Output of a DFT surrogate for possibly hypothetical materials (not first-principles results).

compound & symmetry & theory & elastic tensor component C$_{13}$ [GPa] \\
\hline
ThSc$_6$Si$_6$Ge$_2$Pt$_6$ & P-62m, no. 189 & ML-r²SCAN & 99 \\
AgPt$_8$V$_2$ & P6$_3$/mmc, no. 194 & ML-r²SCAN & 164 \\
Cu$_2$MgF$_6$ & Pnnm, no. 58 & ML-r²SCAN & 45 \\
Ir3Sn2Sb & Cmcm & ML-r²SCAN & 129 \\
Ca3Ag2In & P4/mmm & ML-r²SCAN & 32 \\
Y2MnPd9 & P4/mmm & ML-r²SCAN & 123 \\
Mg4Mn3Ga15Co2Pt10 & C2/c & ML-r²SCAN & 94 \\
C8H8ClN3Te & P-1 & ML-r2SCAN+rVV10 & 8 \\
W3Te2S12 & P1 & ML-r²SCAN & 9 \\
C$_3$H$_6$FN$_3$O$_4$ & Cmc2$_1$, no. 36 & ML-r2SCAN+rVV10 & 14 \\
HoBeGe & P6$_3$/mmc, no. 194 & ML-r²SCAN & 48 \\
Y4Co4Al & C2/m & ML-r²SCAN & 60 \\
Sc$_5$Ni$_4$Ga & P4/mmm, no. 123 & ML-r²SCAN & 82 \\
Cs$_3$CdF$_5$ & I4/mcm, no. 140 & ML-r²SCAN & 18 \\
V$_2$MoP & Fdd2, no. 43 & ML-r²SCAN & 164 \\
ZrScMnGe$_2$Pb & I4mm, no. 107 & ML-r²SCAN & 50 \\
Y4Ni2ZnGe4 & C2/m & ML-r²SCAN & 46 \\
ordered Ba$_{0.5}$Ca$_{0.5}$Sb$_2$ & Pm, no. 6 & ML-r2SCAN+rVV10 & 21 \\
Zn$_3$Sn$_3$P$_4$ & P-4m2, no. 115 & ML-r2SCAN+rVV10 & 44 \\
NbPt$_2$La$_5$ & I4/mmm, no. 139 & ML-r²SCAN & 41 \\
Rb$_8$ZrSe$_6$O$_{24}$ & C2/m, no. 12 & ML-r²SCAN & 16 \\
TiNiRhIn & I-4m2 & ML-r²SCAN & 150 \\
Sc6NiSe2S3 & C2/m & ML-r²SCAN & 59 \\
Li2Ti5N6 & R-3m & ML-r²SCAN & 75 \\
Ba$_2$Ho$_{12}$TeS$_3$ & P-62m, no. 189 & ML-r2SCAN+rVV10 & 30 \\
Fe$_3$TiSb$_2$(PAs$_4$)$_6$ & P1, no. 1 & ML-r2SCAN+U & 23 \\
TiCo$_5$ & Cmmm, no. 65 & ML-r²SCAN & 161 \\
RbYb(BH$_4$)$_4$ & P31c, no. 159 & ML-r²SCAN & 6 \\
Sr$_4$Ag$_7$Pd$_7$ & R-3m, no. 166 & ML-r²SCAN & 60 \\
Ba$_2$Si$_3$Sn$_3$Rh$_2$ & I4mm, no. 107 & ML-r²SCAN & 50 \\
ScZrCu$_4$Cr$_2$ & Pca2$_1$, no. 29 & ML-r²SCAN & 74 \\
MgBe3S4 & I-42m & ML-r²SCAN & 61 \\